# Output of a DFT surrogate for possibly hypothetical materials (not simulated directly)

We ran ML-r²SCAN with spin–orbit coupling on monoclinic Ag2La2Te3Se (#8) and found that its conduction spin splitting coefficient α is 0.1134 eV Å.
We ran ML-r²SCAN with spin–orbit coupling on hexagonal Zn3LuP3 (#194) and found that its conduction spin splitting coefficient α is 0.0000 eV Å.
When orthorhombic SrAg2O4 (#41) is calculated with ML-r²SCAN with spin–orbit coupling, the conduction spin splitting coefficient α is 0.0840 eV Å.
When monoclinic Sc2BP3O12 (#5) is calculated with ML-r²SCAN with spin–orbit coupling, the conduction spin splitting coefficient α is 0.0456 eV Å.
When tetragonal CdMgLi2P2 (#115) is calculated with ML-r²SCAN with spin–orbit coupling, the conduction spin splitting coefficient α is 0.0671 eV Å.
When monoclinic Ti7ZrMg16O32 (#5) is calculated with ML-r²SCAN with spin–orbit coupling, the conduction spin splitting coefficient α is 0.0372 eV Å.
We ran ML-r²SCAN with spin–orbit coupling on tetragonal GaSrO2At (#107) and found that its conduction spin splitting coefficient α is 0.3073 eV Å.
We ran ML-r²SCAN with spin–orbit coupling on monoclinic LiCs2AsO4 (#12) and found that its conduction spin splitting coefficient α is 0.0000 eV Å.
We ran ML-r²SCAN with spin–orbit coupling on triclinic Pb12H18Cl2I2O2 (#2) and found that its conduction spin splitting coefficient α is 0.0000 eV Å.
We ran ML-r²SCAN with spin–orbit coupling on monoclinic Zn2HgCoSe4 (#15) and found that its conduction spin splitting coefficient α is 0.0068 eV Å.
We ran ML-r²SCAN with spin–orbit coupling on cubic HfMgF6 (#225) and found that its conduction spin splitting coefficient α is 0.0000 eV Å.
When orthorhombic CePbK2Se4 (#40) is calculated with ML-r²SCAN with spin–orbit coupling, the conduction spin splitting coefficient α is 0.2342 eV Å.
We ran ML-r²SCAN with spin–orbit coupling on triclinic C6H7N5O4S (#2) and found that its conduction spin splitting coefficient α is 0.0000 eV Å.
When Cd8Se6SO (I-42m) is calculated with ML-r²SCAN with spin–orbit coupling, the conduction spin splitting coefficient α is 0.0883 eV Å.
We ran ML-r²SCAN with spin–orbit coupling on rhombohedral Cd3Te2O9 (#167) and found that its conduction spin splitting coefficient α is 0.0000 eV Å.
We ran ML-r²SCAN with spin–orbit coupling on monoclinic RbBiC2O6 (#15) and found that its conduction spin splitting coefficient α is 0.0000 eV Å.
We ran ML-r²SCAN with spin–orbit coupling on monoclinic C19H16BrP (#4) and found that its conduction spin splitting coefficient α is 0.0719 eV Å.
When orthorhombic MgBa2Ge3Se9 (#62) is calculated with ML-r²SCAN with spin–orbit coupling, the conduction spin splitting coefficient α is 0.0000 eV Å.
We ran ML-r²SCAN with spin–orbit coupling on rhombohedral RhThH6 (#166) and found that its conduction spin splitting coefficient α is 0.0000 eV Å.
We ran ML-r²SCAN with spin–orbit coupling on orthorhombic GaTh2Cl4F7 (#62) and found that its conduction spin splitting coefficient α is 0.0000 eV Å.
We ran ML-r²SCAN with spin–orbit coupling on Lu3GaO6 (R-3) and found that its conduction spin splitting coefficient α is 0.0000 eV Å.
When orthorhombic Sr2As2S5 (#46) is calculated with ML-r²SCAN with spin–orbit coupling, the conduction spin splitting coefficient α is 0.4132 eV Å.
When rhombohedral Ca3P2 (#167) is calculated with ML-r²SCAN with spin–orbit coupling, the conduction spin splitting coefficient α is 0.0000 eV Å.
We ran ML-r²SCAN with spin–orbit coupling on monoclinic Hg4GeBr4 (#12) and found that its conduction spin splitting coefficient α is 0.0000 eV Å.